Surrogate-model predictions

* trigonal Ti<sub>2</sub>O(10-10) on a tetragonal CuAl<sub>2</sub>(110) substrate: ML-r²SCAN+rVV10 ideal work of separation 3.6 J m-2
* CsCl-type NdHg(111) on a rhombohedral NaHoS<sub>2</sub>(10-14) substrate: ML-r²SCAN+rVV10 (remark: this method failed a lab check: work of separation) ideal work of separation 1.19 J m-2
* I4/mmm Pa(101) on I4/mcm Mo5Si3(100): ML-r²SCAN+rVV10 ideal work of separation 4.17 J m-2
* fcc Al(100) on a cubic LaH<sub>2</sub>(110) substrate: ML-r²SCAN+rVV10 ideal work of separation 1.3 J m-2
* perovskite YCrO<sub>3</sub>(001) on a monoclinic LaTaO<sub>4</sub>(001) substrate: ML-r²SCAN+rVV10 ideal work of separation 1.97 J m-2
* cubic perovskite-structured SrVO<sub>3</sub>(110) with an Au(001) overlayer: ML-r²SCAN+rVV10 (remark: this method has passed no lab check, and failed one on pairs that react) ideal work of separation 0.85 J m-2
* MAX-phase V<sub>2</sub>GaC(0001) on a β′-NbRu(110) substrate: ML-r²SCAN+rVV10 ideal work of separation 5.33 J m-2
* P63/mmc Re(10-10) on Pnma YCuS2(100): ML-r²SCAN+rVV10 (remark: this method failed a lab check: work of separation) ideal work of separation 1.89 J m-2